Estimates for ideal, clean interfaces

surrogate r2SCAN+rVV10 run on film of CdI2-type PdTe₂ (0001) on tetragonal BaWO₄ (101) (remark: this method failed a lab check: work of separation) finished: work of separation = 0.3 J/m2
surrogate r2SCAN+rVV10 run on film of hexagonal BaAgSb (10-12) on cubic CdTe (110) finished: work of separation = 0.9 J/m2
surrogate r2SCAN+rVV10 run on CoAl(110) on Pd2Si(10−11) (Fe2P structure) (remark: this method has passed no lab check, and failed one on pairs that react) finished: work of separation = 3.1 J/m2
surrogate r2SCAN+rVV10 run on film of tetragonal Ir₃Si (001) on tetragonal Ca₄As₂O (001) (remark: this method failed a lab check: work of separation) finished: work of separation = 2.06 J/m2